compound; space group; system; theory; remark; (0/-) thermodynamic transition level above the valence band edge [eV]
Ba2SeF2; I4/mmm; F vacancy; ML-HSE06; further charges may be stable; 3.54